formula; theory; remark; conduction band offset Ec(second layer) − Ec(first layer) [eV]
interface of Ge0.21875Si0.78125 with Sn0.09375Si0.90625 on a (001) Ge substrate; ML-HSE06 with spin–orbit coupling; this method failed a lab check; 0.0
interface of Mg0.75Cd0.25Se with In0.0625Al0.625Ga0.3125As0.8125Sb0.1875 on a (001) Hg0.25Mg0.75Se substrate; ML-HSE06 with spin–orbit coupling; this method failed a lab check; 0.2
interface of AlP with In0.25Ga0.75As0.3125P0.6875 on a (001) GaAs substrate; ML-HSE06 with spin–orbit coupling; this method failed a lab check; 0.5
interface of Al0.5Ga0.5As0.875P0.125 with Ga0.25Al0.75As on a (001) GaAs substrate; ML-HSE06 with spin–orbit coupling; this method failed a lab check; -0.1
interface of In0.75Ga0.25As0.9375P0.0625 with CdTe0.1875S0.8125 on a (001) InAs substrate; ML-HSE06 with spin–orbit coupling; this method failed a lab check; 0.4
ZnS0.9375Te0.0625/Al0.5Ga0.5As on GaAs(001); ML-HSE06 with spin–orbit coupling; this method failed a lab check; 0.4
interface of Ge with GaSb0.5625As0.4375 on a (001) Si substrate; ML-HSE06 with spin–orbit coupling; this method failed a lab check; 0.0
interface of Ge with Ga0.0625Al0.9375As on a (001) GaAs substrate; ML-HSE06 with spin–orbit coupling; this method failed a lab check; 0.0
interface of In0.4375Ga0.5625As0.25P0.75 with Ga0.8125In0.1875As on a (001) In0.375Ga0.625As substrate; ML-HSE06 with spin–orbit coupling; this method failed a lab check; -0.3
interface of Ga0.125In0.875As with In0.5625Al0.3125Ga0.125As0.8125Sb0.1875 on a (001) In0.9625Ga0.0375P substrate; ML-HSE06 with spin–orbit coupling; this method failed a lab check; 0.5
Si0.0625Ge0.9375/Sn0.75Ge0.25 on Si0.95Ge0.05(001); ML-HSE06 with spin–orbit coupling; this method failed a lab check; -0.3
interface of ZnTe0.6875S0.3125 with Zn0.375Cd0.625S0.3125Se0.6875 on a (001) ZnSe0.8125Te0.1875 substrate; ML-HSE06 with spin–orbit coupling; this method failed a lab check; -0.9
interface of Ga0.5625In0.4375As with Ga0.0625Al0.9375As on a (001) GaAs substrate; ML-HSE06 with spin–orbit coupling; this method failed a lab check; 0.5
GaAs/GaP on GaP(001); ML-HSE06 with spin–orbit coupling; this method failed a lab check; 0.1
interface of ZnTe with MgTe0.25Se0.75 on a (001) CdS substrate; ML-HSE06 with spin–orbit coupling; this method failed a lab check; -0.4
GaAs0.625Sb0.375/In0.3125Ga0.6875As on InP(001); ML-HSE06 with spin–orbit coupling; this method failed a lab check; -0.3